Machine-learning estimates, not calculations

C (Fd-3m), Be on C's site next to Bi on C's site / ML-estimated HSE06 / pair binding energy (positive means attraction) for neutral pair from neutral constituents: 6.5 eV